Estimates, from a fitted model

Columns: ML-estimated C33 [GPa]; ML-estimated thermal conductivity [W/(m K)]; ML-estimated bulk modulus K [GPa]
C₃Se₄ | 30.1 2.43 12
SrBrCl | 56 1.10 35
Sm2CrAl4Ge2 | 144 11.6 80
PSe₄Bi | 36.5 1.01 29
aluminum monosulfide | 38.1 11.6 32
Ce0.06Gd0.94 | 65 6.0 37
Al₅Si₃ | 141 46.5 79
Pb0.1Ba0.9ClF | 62 1.18 44
GaFeSO₆ | 134 5.0 80
CsZnHCl₄ | 18.8 0.62 11
TiB3 | 468 72 230
PdC | 360 26.4 170
Tl₀.₉Ag₀.₁InTe₂.₀₄ | 60 0.392 22
Be₂GeS₄ | 138 7.1 71
Se₃Sn | 36.2 1.53 27
ScPtAs | 211 4.13 150
Mn₃ZnBi₁₀Te₁₉ | 43.8 1.00 34
ErMgAl₄Ge₂ | 134 17.4 72
AgLiSO4 | 98 1.15 52
molybdenum monocarbide | 818 130 350
hexagonal AlNiPd (P6̄2m, No. 189) | 261 38.9 170
Ba2Te0.94W0.06O | 76 1.71 41
rhombohedral Li₃AsSe₃ (R3m, No. 160) | 45.1 0.99 24
Hf₃SiNi₅B₂ | 342 9.9 200
Mn9CoSi5Ru3 | 266 5.5 160
Ge0.4Sn0.6S | 43.7 0.93 38
Al₀.₇₉Y₀.₂₁N | 272 5.5 170
CdP | 106 2.34 66
YbCo₂B₂Ge | 278 14.9 170
ZrFe₀.₀₃As₁.₃₇Se₀.₅ | 192 3.16 110
CaW₃ | 260 27.3 170
germanium carbide | 405 536 200